Neural-network predictions:

| Formula | Space group | System | Functional | Lattice thermal conductivity (c) [W/(m K)] |
|---|---|---|---|---|
| Sr2ScIO6 | P21/c | at 300 K | ML-r2SCAN+U | 2.75 |
| tetragonal Cu₂FeSiSe₄ | I-42m, #121 | at 300 K | ML-r2SCAN meta-GGA | 5.7 |
| orthorhombic TlAlS₃ | Cmc2₁, #36 | at 300 K | ML-r2SCAN+rVV10 | 1.50 |
| monoclinic Ga₃B₇O₁₄ | Cc, #9 | at 300 K | ML-r2SCAN+U | 6.4 |
| triclinic K₂LiAgTe₂ | P1, #1 | at 300 K | ML-r2SCAN+rVV10 | 0.61 |
| tetragonal Cu₂Rh₆O₅(BO₃)₄ | P4mm, #99 | at 300 K | ML-r2SCAN meta-GGA | 9.2 |
| SrLiScSe3 | P-1 | at 300 K | ML-r2SCAN meta-GGA | 1.74 |
| orthorhombic Ga(OH)₃ | P2₁2₁2₁, #19 | at 300 K | ML-r2SCAN meta-GGA | 7.0 |
| P2OS2 | P1 | at 300 K | ML-r2SCAN+rVV10 | 1.86 |
| BaSiS3 | C2/c | at 300 K | ML-r2SCAN+rVV10 | 1.51 |
| monoclinic RhSnTe | P2₁/c, #14 | at 300 K | ML-r2SCAN meta-GGA | 12.2 |
| RbTh2Sb3 | P-3m1 | at 300 K | ML-r2SCAN meta-GGA | 1.88 |
| orthorhombic NaCaGaN₂ | Imm2, #44 | at 300 K | ML-r2SCAN meta-GGA | 8.5 |
| orthorhombic Rb₂ZnSnTe₄ | Fddd, #70 | at 300 K | ML-r2SCAN+rVV10 | 0.42 |
| monoclinic MnSnS₄ | P2/m, #10 | at 300 K | ML-r2SCAN+rVV10 | 2.08 |
| orthorhombic BaCoOSe | Cmcm, #63 | at 300 K | ML-r2SCAN meta-GGA | 3.31 |
| orthorhombic NaYGeO₄ | Pnma, #62 | at 300 K | ML-r2SCAN meta-GGA | 4.7 |
| orthorhombic La₂Cu₃O₆ | Cmm2, #35 | at 300 K | ML-r2SCAN+U | 2.37 |
| triclinic LiSrBS₃ | P-1, #2 | at 300 K | ML-r2SCAN+rVV10 | 1.14 |
| orthorhombic MgSc₂S₄ | Pnma, #62 | at 300 K | ML-r2SCAN meta-GGA | 4.5 |
| monoclinic SmMoO₄Cl | P2₁/c, #14 | at 300 K | ML-r2SCAN meta-GGA | 1.68 |
| triclinic BaAu₂SnSeS₃ | P1, #1 | at 300 K | ML-r2SCAN+rVV10 | 0.88 |
| Ti2SnSO5 | P1 | at 300 K | ML-r2SCAN meta-GGA | 3.37 |
| orthorhombic CaCTeO₅ | Pbca, #61 | at 300 K | ML-r2SCAN meta-GGA | 1.69 |